Calculated results with some random noise added

With approximate HSE06, we obtain for Be in place of one Si atom in zinc-blende SiC a 0/-1 level relative to the VBM of 0.92 eV.
Calculations on the +4 state of interstitial Hf atoms in La2O3 [P-3m1] (hexagonal) with approximate r2SCAN yield a kinetic barrier to long-range diffusion (within the (0 0 1) plane) of 1.78 eV.
Calculations on Al on Mg's site next to a vacancy of Mg in rock-salt MgO with approximate HSE06 yield a 0/-1 ionization level above the VBM of 0 eV.
Calculations on Mn interstitial carrying total charge +2 in GaN [P63mc] (wurtzite, unpaired electrons: 5) with approximate r2SCAN yield a migration energy (within the (0 0 1) plane) of 1.62 eV.
Calculations on the Ca_Hf-H_i pair in monoclinic HfO2 with approximate HSE06 yield a binding energy for Ca_Hf(-2) + H_i(-1) → Ca_Hf–H_i(-3) of -0.14 eV.
With approximate r2SCAN, we obtain for mobile interstitial Pd [+2] in rutile TiO2 a migration barrier (along [0 0 1]) of 1.01 eV.
With approximate HSE06, we obtain for a nearest-neighbor pair of a H atom at an interstitial site and a vacant O site in HfSiO4 [I41/amd] (remark: the atom fills the vacancy) a ε(+3/+1) above the valence band maximum of 1.99 eV.
With approximate r2SCAN, we obtain for Al in interstitial configuration carrying total charge +1 in WS2 (bulk 2H) (remark: r2SCAN's barrier changed by -0.12 eV from the smaller supercell to the larger, so it may not be converged in the cell's size) a migration enthalpy (within the (0 0 1) plane) of 1.43 eV.
Calculations on a single F interstitial with S occupying one O site as its nearest neighbour in alpha-quartz SiO2 [P3221] with approximate HSE06 (remark: F_i can rearrange into a lower defect) yield a binding energy associated with S_O(+1) + F_i(0) → S_O–F_i(+1) of 3.25 eV.
With approximate HSE06, we obtain for the C_O substitutional defect immediately neighbouring an interstitial H atom in α-Al2O3 a charge-neutral pair binding energy of 4.62 eV.
Calculations on F on the O site paired with the Zr vacancy in monoclinic ZrO2 with approximate HSE06 (remark: F_O–v_Zr can rearrange into a lower defect; v_Zr can rearrange into a lower defect) yield a binding energy (positive if they attract) (F_O(+1) + v_Zr(-4) → F_O–v_Zr(-3)) of 1.66 eV.
Calculations on O substituting for N paired with interstitial H in wurtzite AlN [P63mc] with approximate HSE06 yield a E_C − ε(+2/0) of 3.64 eV.
Calculations on zinc replacing a gallium atom paired with a gallium vacancy in zinc-blende GaSb [F-43m] with approximate HSE06 yield a binding energy evaluated at the conduction band's bottom of -0.76 eV.
Calculations on In migration by the vacancy mechanism in C [Fd-3m] (diamond-cubic, on C's site, paired with a vacancy of C, charge -2, unpaired electrons: 1) with approximate r2SCAN (remark: r2SCAN's barrier changed by -0.86 eV from the smaller supercell to the larger, so it may not be converged in the cell's size) yield a migration barrier (in all three dimensions) of 9.75 eV.
With approximate HSE06, we obtain for one In atom in place of a host Si atom in the first coordination shell of a vacancy left by a missing Si atom in silicon a thermodynamic charge transition level (+1/0) from the valence band of 0.14 eV.
With approximate HSE06, we obtain for Zn substituting for Ga and Cl on the O sublattice on neighbouring sites in monoclinic Ga2O3 a transition level above valence band (+1/0) of 0.46 eV.
With approximate HSE06, we obtain for B substituting for Si paired with a F atom occupying an O site in sinoite (Si2N2O) (remark: B_Si–F_O(-2) is lower with its parts further apart; the host may rearrange around B_Si–F_O(-2)) a transition level above valence band (0/-2) of 5.54 eV.
With approximate HSE06, we obtain for the interstitial Li atom in the +1 charge state in SnO2 (rutile) a migration enthalpy (along [0 0 1]) of 0.13 eV.
With approximate r2SCAN, we obtain for Ag(i) in charge state +1 in Sc2O3 [Ia-3] (bixbyite) a kinetic barrier to long-range diffusion (in all three dimensions) of 1.18 eV.
Calculations on N substituting for B paired with a B vacancy in h-BN [P63/mmc] with approximate HSE06 (remark: v_B can rearrange into a lower defect) yield a neutral-state association energy of 2.77 eV.
Calculations on Si at a site normally held by In with a single Zn atom replacing In as its nearest neighbour in cubic InP [F-43m] with approximate HSE06 yield an energy gain upon Si_In(+1) + Zn_In(-1) → Si_In–Zn_In(0) of 0.21 eV.
With approximate HSE06, we obtain for the O_i defect and a single H interstitial side by side in cubic Y2O3 a thermodynamic charge transition level (+1/-1) from the valence band of 0.9 eV.